Machine-learning estimates, not calculations

Fd-3m LaNi2(100) on R-3c NdAlO3(10-14); ML-r2SCAN+rVV10 (remark: this method failed a lab check: work of separation); ideal work of separation 1.81 J/m^2
GeF2(100) covered by ZrB12(100); ML-r2SCAN+rVV10 (remark: this method failed a lab check: work of separation); ideal work of separation 1.09 J/m^2